Calculated results with some random noise added

According to approximate hybrid DFT (HSE06), W on Hf's site next to interstitial H in monoclinic HfO2 (P21/c) has a (2+/+) level relative to the valence band maximum of 3.22 eV. According to approximate hybrid DFT (HSE06), Zr on Y's site next to a vacancy of Y in cubic Y2O3 (Ia-3) (remark: the host may rearrange around Zr_Y–v_Y(+2); the host may rearrange around v_Y(+1)) has a complex binding energy (positive if bound) for Zr_Y (q = +1) + V_Y (q = +1) → (Zr_Y-V_Y) (q = +2) of 0.59 eV. At the approximate hybrid DFT (HSE06) level, a Mg_Si-Si_C pair in 4H-SiC shows a (0/-) level relative to the valence band maximum of 1.77 eV. According to approximate hybrid DFT (HSE06), an Al_C-B_C pair in C (Fd-3m, No. 227) has a (+/0) level's depth below the conduction band minimum of 5.45 eV. At the approximate hybrid DFT (HSE06) level, Ti migration by the interstitial mechanism in Ga2O3 (C2/m) (β-phase, charge +2) (remark: In r2SCAN a form with the displaced host atom further from the guest, or the host further rearranged, lies up to 0.2 eV below the lowest compact form; In r2SCAN, at the highest saddle, a mostly filled level lies 0.21 eV above the host's conduction edge, so with that method's gap the defect may not hold this charge there; The program warned of excitonic_instability at the lowest form or on the highest hop, so an electronic state may not be the lowest; At the highest saddle the closed shell isn't the lowest electronic state) shows a barrier to migration in the [0 0 1] direction of 1.48 eV. At the approximate hybrid DFT (HSE06) level, Be on Ga's site next to Cd on Ga's site in wurtzite GaN (P63mc) shows a complex binding energy (positive if bound) for Be_Ga (q = -1) + Cd_Ga (q = 0) → (Be_Ga-Cd_Ga) (q = -1) of 0.25 eV. At the approximate hybrid DFT (HSE06) level, Mg on Al's site next to interstitial Cu in α-Al2O3 (R-3c) (remark: Mg_Al–Cu_i(+2) can rearrange into a lower defect; Mg_Al–Cu_i can rearrange into a lower defect) shows a complex binding energy (positive if bound) for Mg_Al (q = -1) + Cu_i (q = +3) → (Mg_Al-Cu_i) (q = +2) of 1.46 eV. According to approximate hybrid DFT (HSE06), a Bi_Si-O_i pair in diamond cubic Si (Fd-3m, No. 227) has a complex binding energy (positive if bound) for neutral defects of -0.01 eV. At the approximate hybrid DFT (HSE06) level, arsenic diffusing interstitially in rock salt MgO (Fm-3m, No. 225) (triply positive) shows a ΔEm for 3D migration of 1.45 eV. According to approximate hybrid DFT (HSE06), a Ge_Si-K_i pair in alpha-quartz SiO2 (P3221, No. 154) (remark: the host may rearrange around Ge_Si–K_i(-1); the host may rearrange around K_i(-1)) has a complex binding energy (positive if bound) for Ge_Si (q = 0) + K_i (q = -1) → (Ge_Si-K_i) (q = -1) of 2.73 eV. According to approximate hybrid DFT (HSE06), tin diffusing interstitially in ordered crystalline ZnGaInO4 (P2/m, No. 10) (net charge +4) (remark: In r2SCAN a form with the displaced host atom further from the guest, or the host further rearranged, lies up to 0.9 eV below the lowest compact form) has a barrier to migration in the [0 1 0] direction of 1.75 eV. According to approximate hybrid DFT (HSE06), Si on Hf's site next to Ta on Hf's site in HfZrO4 (Pc) (an ordered alloy) has a complex binding energy (positive if bound) for Si_Hf (q = -1) + Ta_Hf (q = 0) → (Si_Hf-Ta_Hf) (q = -1) of 0.06 eV.